formula  symmetry  system  theory  ΔE for site exchange of a nearby atom pair [eV]
Lu2ZnO4  C2/m, no. 12  interchange of one Lu atom and one Zn atom, charge: 0  ML-DFT-r2SCAN  1.78
La3SbO4Cl4  P41, no. 76  interchange of one La atom and one Sb atom, charge: 0  ML-DFT-r2SCAN  0.70
VRhAs  Pnma, no. 62  interchange of one Rh atom and one V atom, charge: 0  ML-DFT-r2SCAN  1.59
C11H13NO3  P21, no. 4  interchange of one H atom and one N atom, charge: 0  ML-DFT-r2SCAN  1.12
Ca4RuO6  R-3c  Ca and Ru on each other's sites, charge: 0  ML-DFT-r2SCAN  3.28
Ta2NbMoTe8  Imm2  Mo and Nb on each other's sites, charge: 0  ML-DFT-r2SCAN  0.16
KMg4P3  R-3m, no. 166  interchange of one K atom and one Mg atom, charge: 0  ML-DFT-r2SCAN  2.06
Y3Pt8Al19  P63/mmc, no. 194  interchange of one Y atom and one Al atom, charge: 0  ML-DFT-r2SCAN  2.14
MgS  F-43m  S and Mg on each other's sites, charge: 0  ML-DFT-r2SCAN  7.49
YNbRh4Ge2  R-3m, no. 166  interchange of one Rh atom and one Ge atom, charge: 0  ML-DFT-r2SCAN  1.57
Ti9PbSi2C6  P-3m1, no. 164  interchange of one Pb atom and one C atom, charge: 0  ML-DFT-r2SCAN  6.05
Sr3SnSeS3  Cm, no. 8  interchange of one Sn atom and one Se atom, charge: 0  ML-DFT-r2SCAN  3.99
V2MoO8  Cm, no. 8  interchange of one V atom and one Mo atom, charge: 0  ML-DFT-r2SCAN  0.10
HoFN2  Amm2, no. 38  interchange of one F atom and one Ho atom, charge: 0  ML-DFT-r2SCAN  7.22
SnGa2O4  I41/amd  Sn and Ga on each other's sites, charge: 0  ML-r2SCAN+U  1.40
Sc3BSe6  C2/m  B and Sc on each other's sites, charge: 0  ML-DFT-r2SCAN  2.50